Surrogate-model predictions

{"formula": "Fm3̄m PbSe(100)/P4/mbm KAlF₄(001)", "xc": "estimated r²SCAN+rVV10", "work of separation [J/m²]": 0.17}
{"formula": "P2₁3 RhSi(100)/Fd3̄m MgCu₂(100)", "xc": "estimated r²SCAN+rVV10", "work of separation [J/m²]": 3.35}
{"formula": "Im3̄m Mo(110)/P4̄m2 AlInP₂(100) [zincblende (110)]", "xc": "estimated r²SCAN+rVV10", "remark": "this method failed a lab check: work of separation", "work of separation [J/m²]": 2.89}
{"formula": "P4/mbm Mo3B2(201) on Imma Zn2SnO4(010) [spinel (110)]", "xc": "estimated r²SCAN+rVV10", "remark": "this method failed a lab check: work of separation", "work of separation [J/m²]": 3.18}
{"formula": "Ca(111) on C-ended W2C(110) (ζ-Fe2N structure)", "xc": "estimated r²SCAN+rVV10", "remark": "this method has passed no lab check, and failed one on pairs that react", "work of separation [J/m²]": 2.73}
{"formula": "Fm3̄m ThN(111)/P6̄2m Pd₂Si(112̄1)", "xc": "estimated r²SCAN+rVV10", "work of separation [J/m²]": 3.44}
{"formula": "Pa3̄ RuTe₂(111)/F4̄3m InSb(111)A", "xc": "estimated r²SCAN+rVV10", "work of separation [J/m²]": 1.51}
{"formula": "Pm3̄m Pd₃Sn(110)/I4/mmm Sm₂O₂Te(103)", "xc": "estimated r²SCAN+rVV10", "remark": "this method failed a lab check: work of separation", "work of separation [J/m²]": 1.57}
{"formula": "Pm3̄n Nb₃Te(100)/Cmcm Ta₃N₅(110)", "xc": "estimated r²SCAN+rVV10", "remark": "this method failed a lab check: work of separation", "work of separation [J/m²]": 2.77}
{"formula": "P6₃/mmc Ta₂GaC(0001)/P6/mmm MgB₂(101̄0)", "xc": "estimated r²SCAN+rVV10", "work of separation [J/m²]": 5.68}
{"formula": "Pnma TiSi(001)/Fd3̄m HfW₂(100)", "xc": "estimated r²SCAN+rVV10", "work of separation [J/m²]": 3.87}
{"formula": "Cmce Ga(100) on P42/mnm MgF2(100)", "xc": "estimated r²SCAN+rVV10", "remark": "this method failed a lab check: work of separation", "work of separation [J/m²]": 0.31}